- Fm-3m Mg₂Ge(110) covered by P6₃/mmc Ti₃Al(10-10): ML-r2SCAN+rVV10 with HSE06 band edges (remark: this method failed a lab check) n-type Schottky barrier height 0.1 eV
- TaPt₂B₄ (Immm, orthorhombic), neutral boron vacancy, B-rich regime: ML-r²SCAN defect formation energy -0.4 eV
- Li₂SiTe₃ (Cmc2₁, orthorhombic), vacancy-mediated lithium self-diffusion, ion charge: 1, path: the easiest: ML-HSE06 on a learned potential's paths migration energy ΔEm 0.4 eV
- phosphorene monolayer/NbC(100) interface: ML-r2SCAN+rVV10 ideal work of separation (unrelaxed) 0.9 J m⁻²
- C₄H₁₄Na₂O₉S₄ (Pc, monoclinic): ML-r2SCAN+rVV10 hole effective mass mp* 13 m₀
- Hf₃Lu on top of a-Al₂O₃: ML-r²SCAN (remark: a learned potential made the glass; this method failed a lab check) effective work function of the metal on the dielectric 3.5 eV
- BiPtPO4 (P4122), at 300 K: ML-r2SCAN+U monoisotopic lattice thermal conductivity 2.6 W/(m·K)
- As₂C₇N₁₄O (P-1, triclinic), neutral carbon vacancy, C-rich regime: ML-r²SCAN defect formation energy 0.4 eV
- Fe4Co3Mo2Rh3 (I-4): ML-r²SCAN predicted Eg 0.0 eV
- α-In₂Se₃ monolayer (octahedral In down)/Hf(0001) interface: ML-r2SCAN+rVV10 ideal work of separation (unrelaxed) 6.1 J m⁻²
- Sb (R-3m, rhombohedral), dilute-limit Ta incorporation: ML-r2SCAN+rVV10 dissolution energy from the elemental solute 2.3 eV
- ScNiBi (F-43m, cubic), tin incorporated on the bismuth sublattice: ML-r2SCAN with HSE06 band edges (remark: further charges may be stable) charge-state transition level (0/+1) referenced to the VBM 0.0 eV
- Hf₄CoSb₄Ru₃Rh (I-42d, tetragonal): ML-HSE06 predicted Eg 1.0 eV
- MgZrAlCo (Cm, monoclinic), (2 0 -1) surface: ML-r²SCAN electron work function 3.5 eV
- I-42d CuInSe₂(110) covered by C2/m MgV₂O₆(10-1): ML-r2SCAN+rVV10 with HSE06 band edges VBM of MgV₂O₆ relative to CuInSe₂ -3.0 eV
- Sc₆MnCu₅ (Cmmm, orthorhombic): ML-r²SCAN unscreened plasma frequency 3.9 eV